Learned estimates of DFT results for materials that may not exist:

ML-r²SCAN+rVV10 predicts that a (0 0 1)-oriented surface of (FI)(I₂) [P1̄, #2] has a specific surface energy of 0.14 J m⁻².